Approximate values from a learned model for real and hypothetical materials:

SrZnCrF7 (P21/c), (100) surface | ML-r2SCAN+U | surface energy 0.55 J/m2
LuIn6Y17O36 (P1), (001) face | ML-r²SCAN | surface energy 1.29 J/m2